To the reader: each result here is what a machine-learned model estimates the named functional would give, not a calculation or measurement. Some random noise has been added.

Property: segregation energy (negative when the best interface site is more stable than a site inside the semiconductor); system: Li at an interstitial site at the interface of TiAl2 on Si(001) (remark: an idealized interface); estimated r2SCAN value: -0.4 eV.
Evaluating the association energy (energy released on pairing, with all species neutral) for the nearest-neighbour pair of one Na atom in place of a host Al atom and a vacant Al site in zinc-blende AlAs with estimated HSE06 gives 1.2 eV.
Note that the estimated HSE06 interstitial binding energy (relative to the existing neutral cluster and a distant neutral interstitial, positive if bound) for the complex formed when the F_i defect joins the vacancy-centred Sn3V cluster in germanium is 1.74 eV.
When a single Te atom replacing Si at the junction of HfN and SiGe(110) (remark: an idealized interface) is treated with estimated r2SCAN, the segregation energy per dopant atom is -2.8 eV.
At the estimated HSE06 level, the neutral-interstitial binding energy for an extra W atom between lattice sites attached to the vacancy-centred Ge3V cluster in silicon is 2.64 eV.
Modelling the 1NN complex of the Cu_i defect with Ru at a site normally held by Ge in SiGe with estimated HSE06, one finds that the binding energy (cost of moving the two defects far apart, all species neutral) is about 1.8 eV.
Evaluating the interface segregation energy (referenced to the dopant inside the semiconductor, negative if the best interface site attracts it) for an extra Ru atom between lattice sites at the boundary between SiGe(001) and a film of C49-TiSi2 (remark: an idealized interface) with estimated r2SCAN gives about -2.3 eV.
For the Nb3Ge/Si(001) heterointerface hosting Mg at a site normally held by Si (remark: an idealized interface), we find the estimated r2SCAN segregation energy (dopant energy at the best interface site minus that inside the semiconductor) to be -3.1 eV.
The estimated HSE06 value of the pair binding energy (neutral charge states, negative if unbound) for the 1NN complex of Cu occupying one Ge site with a single Li atom replacing Ge in germanium is 1.4 eV.
We consider Ag(001) on MoSi2(001) (molybdenum disilicide structure) with a sheet density of 7.6e14 H atoms per cm² between them (remark: not checked against measurements), for which the estimated r2SCAN separation energy per unit area (after relaxation, impurity kept on the side that minimizes the energy) is 1.0 J/m2.
In estimated r2SCAN, the relaxed interfacial work of separation associated with Sn(100) deposited over N at 5.3 atoms per nm² on HfGeO4(001) (scheelite structure) (remark: not checked against measurements) is 0.4 J/m2.
Applied to Ag(001) deposited over 2.6 atoms of O per square nanometre on Si-ended V3Si(111) (A15 structure) (remark: not checked against measurements), estimated r2SCAN gives the relaxed work of separation (cost per unit area of detaching the film, with the impurity on the more favourable face) as 1.1 J/m².
